Estimates for ideal, clean interfaces

rock salt-type VN(001) covered by Sr(001); ML-predicted r2SCAN+rVV10 (remark: this method has passed no lab check, and failed one on pairs that react); work of interfacial separation per unit area: 1.22 J m⁻²
I41/amd Mo2N(100) on Cmcm KCuO2(010); ML-predicted r2SCAN+rVV10 (remark: this method failed a lab check: work of separation); interface separation energy: 0.33 J m⁻²
I41/amd CaCrO4(110) on Pnma TcP3(100); ML-predicted r2SCAN+rVV10; interface separation energy: 1.06 J m⁻²
RbTmS2(0001) with a LaSF(001) overlayer; ML-predicted r2SCAN+rVV10; interface separation energy: 0.22 J m⁻²
R-3m Bi(01-12) on Cmcm YGe(111); ML-predicted r2SCAN+rVV10; interface separation energy: 1.15 J m⁻²
K3Bi(10-10) with a Pd(100) overlayer; ML-predicted r2SCAN+rVV10 (remark: this method failed a lab check: work of separation); interface separation energy: 1.43 J m⁻²
Cmcm Nb2B3(111) on Cmcm CaTi2O4(001); ML-predicted r2SCAN+rVV10; interface separation energy: 2.06 J m⁻²
BeSe(110) with a Mo2N(001) overlayer; ML-predicted r2SCAN+rVV10 (remark: this method failed a lab check: work of separation); interface separation energy: 1.16 J m⁻²
Mo2N(100) with a Ni2In3(10-10) overlayer; ML-predicted r2SCAN+rVV10; interface separation energy: 2.64 J m⁻²
Co2Si(101) with a PdTe2(0001) overlayer; ML-predicted r2SCAN+rVV10; interface separation energy: 2.28 J m⁻²
P63/mmc Ti(10-10) on R-3m MgCN2(01-12); ML-predicted r2SCAN+rVV10 (remark: this method failed a lab check: work of separation); interface separation energy: 1.4 J m⁻²
NbGa3(112) with a Ti5Al2C3(0001) overlayer; ML-predicted r2SCAN+rVV10; interface separation energy: 3.91 J m⁻²
Ta3B2(100) with a Nb3S4(10-10) overlayer; ML-predicted r2SCAN+rVV10; interface separation energy: 3.5 J m⁻²
RbF(100) with a V3Sb(100) overlayer; ML-predicted r2SCAN+rVV10 (remark: this method failed a lab check: work of separation); interface separation energy: 0.75 J m⁻²
R-3m PtCoO2(11-20) on P-3m1 MgAl2C2(0001); ML-predicted r2SCAN+rVV10 (remark: this method failed a lab check: work of separation); interface separation energy: 2.57 J m⁻²
R-3m Bi3Se4(0001) on Pm-3m BaNbO3(111); ML-predicted r2SCAN+rVV10; interface separation energy: 2.02 J m⁻²
BaGeF6(10-10) with a β-W(100) overlayer; ML-predicted r2SCAN+rVV10 (remark: this method failed a lab check: work of separation); interface separation energy: 0.91 J m⁻²
AlF3(10-14) with a MgTe2(110) overlayer; ML-predicted r2SCAN+rVV10; interface separation energy: 0.76 J m⁻²
AlB2(10-11) with a TiB(210) overlayer; ML-predicted r2SCAN+rVV10; interface separation energy: 3.66 J m⁻²
NaHoS2(10-14) with a tetragonal YSi2(001) overlayer; ML-predicted r2SCAN+rVV10 (remark: this method failed a lab check: work of separation); interface separation energy: 0.67 J m⁻²
BiNbO4(110) with a Cr3C(010) overlayer; ML-predicted r2SCAN+rVV10 (remark: this method failed a lab check: work of separation); interface separation energy: 3.71 J m⁻²
P-4m2 InGaP2(112) [zincblende (110)] on Immm Na2PtO2(010); ML-predicted r2SCAN+rVV10; interface separation energy: 0.63 J m⁻²
Fm-3m AcH2(111) on I4/mmm NbGa3(101); ML-predicted r2SCAN+rVV10; interface separation energy: 2.03 J m⁻²
KNdTe2(0001) with a MgH2(101) overlayer; ML-predicted r2SCAN+rVV10; interface separation energy: 0.23 J m⁻²